Neural-network predictions for real and hypothetical materials (not simulated directly).

ML-r²SCAN shifted to the HSE06 gap gives SFe(NO)(CN)5 in I4mm, tetragonal a RI at 589 nm of 1.76. ML-r²SCAN+rVV10 shifted to the HSE06 gap predicts that Pb2Bi2Se5 (lead bismuth selenide) in P-3m1, trigonal has a RI at 589 nm of 5.49. ML-r²SCAN+rVV10 shifted to the HSE06 gap gives C10H18Cr2F4Pd10 in P-1 a RI at 589 nm of 2.85. ML-r²SCAN shifted to the HSE06 gap + SOC predicts that Nd3S2Cl5 in P21/c, monoclinic has a RI at 589 nm of 2.21. ML-r²SCAN shifted to the HSE06 gap gives KPrP4O12 in C2/c a RI at 589 nm of 1.61. ML-r²SCAN shifted to the HSE06 gap gives Sr15Li2Np3MnN17 in P-3, trigonal a RI at 589 nm of 2.74. ML-r²SCAN+rVV10 shifted to the HSE06 gap gives Li4MgSi2Se6 in C2, monoclinic a RI at 589 nm of 2.46. ML-r²SCAN shifted to the HSE06 gap predicts that Ba2Sr3Gd2Sb6O17 in Cc, monoclinic has a RI at 589 nm of 2.20. ML-r²SCAN shifted to the HSE06 gap predicts that palladium metaarsenate in Pmna, orthorhombic has a RI at 589 nm of 1.84. ML-r²SCAN shifted to the HSE06 gap predicts that CsIn2GaF6 (cesium indium gallium fluoride) in C2/c, monoclinic has a RI at 589 nm of 1.88. ML-r²SCAN+rVV10 shifted to the HSE06 gap predicts that Cs2SrUSe4 (cesium strontium uranium selenide) in P2/m, monoclinic has a RI at 589 nm of 2.24. ML-r²SCAN shifted to the HSE06 gap gives CsNa2AlO3 (cesium sodium aluminum oxide) in Pnma, orthorhombic a RI at 589 nm of 1.70.